Machine-learning estimates, not calculations

Te on the N sublattice in the first coordination shell of a single H interstitial in wurtzite GaN was studied in surrogate HSE06 (remark: shallow levels aren't counted), where its +2/0 level, VBM-referenced equals 2.15 eV. A complex of substitutional Li on the Si sublattice and Lu replacing a Si atom in alpha-quartz SiO2 was studied in surrogate HSE06 (remark: shallow levels aren't counted), where its (-3/-4) level measured from the valence band maximum equals 5.4 eV. Be on Hf's site next to Zr on Hf's site in monoclinic HfO2 (space group P21/c) was studied in estimated HSE06 (remark: shallow levels aren't counted), where its ε(+2/+1) − E_V equals 0.17 eV. Within ML-predicted HSE06, a Ga interstitial beside substitutional Al on the Ga sublattice in zinc-blende GaAs (space group F-43m) (remark: shallow levels aren't counted) is found to have a ε(+3/+1) − E_V of 0.41 eV. A nearest-neighbor pair of I substituting for O and As on the O site in β-Ga2O3 was studied in surrogate HSE06 (remark: shallow levels aren't counted), where its location of ε(+1/0) above the valence band edge equals 2.41 eV. Ca on Ti's site next to interstitial Fe in tetragonal SrTiO3 was studied in ML-HSE06 (remark: shallow levels aren't counted), where its -1/-2 thermodynamic level (from VBM) equals 3.34 eV. The first-neighbour pair formed by the Li interstitial and Mg occupying one C site in diamond was studied in ML-estimated HSE06 (remark: shallow levels aren't counted), where its transition level above valence band (0/-1) equals 2.11 eV. The Ga_Ti-Si_Ti complex in rutile (TiO2) was studied in estimated HSE06 (remark: shallow levels aren't counted), where its thermodynamic charge transition level (0/-1) from the valence band equals 0.46 eV.